Machine-learning estimates, not calculations

{"formula": "corundum (Al₂O₃)", "case": "complex of Ge on the Al site and an interstitial Ni atom", "xc": "surrogate DFT-HSE06", "remark": "shallow levels aren't counted", "transition level above valence band (+2/+1) [eV]": 3.48}
{"formula": "o-HfO₂", "sg": "Pca2₁", "case": "complex of La on the Hf site and an interstitial Co atom", "xc": "ML-estimated DFT-HSE06", "remark": "shallow levels aren't counted", "transition level above valence band (+1/0) [eV]": 2.98}
{"formula": "HfZrO4", "sg": "Pc", "case": "Cd on Zr's site next to Ta on Hf's site, an ordered alloy", "xc": "ML-estimated DFT-HSE06", "remark": "shallow levels aren't counted", "transition level above valence band (+3/+2) [eV]": 0.25}